# A fitted model's guesses for possibly hypothetical materials (not simulated directly)

When RbOsH2Cl8 (space group P-1, no. 2) is calculated with ML-HSE06 hybrid DFT, the predicted energy band gap is 2.17 eV.

We ran ML-r2SCAN meta-GGA on Zr10In4Cu2Sn3 (space group P4mm, no. 99) and found that its plasma frequency ωp is 3.08 eV.

When crystalline MoTiC2 on amorphous Al2O3 is calculated with ML-r2SCAN meta-GGA (remark: a learned potential made the glass), the work per unit area to separate the interface without relaxation is 0.94 J m⁻².

When Zr3V2N (210) (space group P4_132, no. 213) is calculated with ML-r2SCAN meta-GGA, the γ_surf is 2.02 J m⁻².

We ran ML-r2SCAN meta-GGA on Ge(110) contacted by Ti3Pt5 and found that its interfacial energy σ is 0.72 J m⁻².

When Tm5Te8 (space group C2/m) is calculated with ML-r2SCAN meta-GGA, the ρ(300 K) is 73 μΩ-cm.

We ran ML-r2SCAN meta-GGA on the neutral O vacancy in Ni7TeH16O16 (space group P-1, no. 2) (O-rich) and found that its defect formation enthalpy ΔHf is 2.39 eV.

When Al on the Tb site in TbBi2O4Br (space group P4/mmm, no. 123) is calculated with ML-DD-RSH-CAM (remark: further charges may be stable; 4f levels left out), the acceptor ionization energy (0/−1) is 3.40 eV.